Approximate values from a learned model for real and hypothetical materials (not simulated directly):

ML-r²SCAN run on orthorhombic Ba3Sr3Pb2O10(100) slab [Pna2_1] finished: ionization potential = 4.2 eV
ML-r²SCAN run on a-Fe62Al28Ta10 (remark: a learned potential made the glass) finished: formation energy = 0.0 eV/atom